| Crystal | Functional | Remark | Valence offset (film less substrate) [eV] |
|---|---|---|---|
| rhombohedral Bi2Te3 (0001)/triclinic HfZrO4 (001) [baddeleyite (001)] heterostructure | ML-r²SCAN+rVV10 with HSE06 band edges | - | 2.54 |
| Pnnm OsAs2(010) on Fm-3m SrTe(100) | ML-r²SCAN+rVV10 with HSE06 band edges | - | -0.05 |
| TiO2 (112) (I4_1/amd)/orthorhombic SrZnO2 (001) heterostructure | ML-r²SCAN+rVV10 with HSE06 band edges | - | -0.39 |
| orthorhombic LaYO3 (110)/M'-GdTaO4 (010) heterostructure | ML-r²SCAN+rVV10 with HSE06 band edges | 4f levels left out | 1.21 |
| tetragonal AgYTe2 (001)/orthorhombic Ca3AsN (001) heterostructure, coincidence cell 2 | ML-r²SCAN+rVV10 with HSE06 band edges | - | -0.89 |
| tetragonal ZnSnP2 (100)/cubic CuI (111)A heterostructure, coincidence cell 3 | ML-r²SCAN+rVV10 with HSE06 band edges | - | -0.11 |
| hexagonal TlInS2 (0001)/tetragonal Ba4As2O (001) heterostructure | ML-r²SCAN+rVV10 with HSE06 band edges | - | -0.43 |
| P63mc GaN(11-20) on Fm-3m Cs2PtCl6(111) | ML-r²SCAN+rVV10 with HSE06 band edges | - | 1.60 |
| monoclinic Ga4GeO8 (20-1)/cubic GaSb (110) heterostructure | ML-r²SCAN+rVV10 with HSE06 band edges | - | -4.14 |
| cubic SrTiO3 (110)/orthorhombic YF3 (010) heterostructure | ML-r²SCAN+rVV10 with HSE06 band edges | - | 3.27 |
| rhombohedral CdCN2 (01-12)/tetragonal InGaSb2 (001) [zincblende (100)] heterostructure | ML-r²SCAN+rVV10 with HSE06 band edges | - | -1.85 |
| Pca21 CoAsS(120) on F-43m ErAuSn(110), fit 3 | ML-r²SCAN+rVV10 with HSE06 band edges | 4f levels left out | -1.17 |